Machine-learning estimates, not calculations

{"formula": "KZnF3 (100) (Pm-3m)/InP (110) (F-43m) interface", "xc": "ML-predicted r2SCAN+rVV10", "interface separation energy [J/m²]": 0.71}
{"formula": "Cu (110) (Fm-3m)/In4Se3 (010) (Pnnm) interface", "xc": "ML-predicted r2SCAN+rVV10", "remark": "this method failed a lab check: work of separation", "interface separation energy [J/m²]": 1.12}
{"formula": "P6222 TaGe2(10-11) on P-62m TaN(11-20)", "xc": "ML-predicted r2SCAN+rVV10", "interface separation energy [J/m²]": 2.23}
{"formula": "Ce (001) bonded to Si-terminated CoSi (111) (FeSi structure)", "xc": "ML-predicted r2SCAN+rVV10", "remark": "this method has passed no lab check, and failed one on pairs that react", "work of interfacial separation per unit area [J/m²]": 3.78}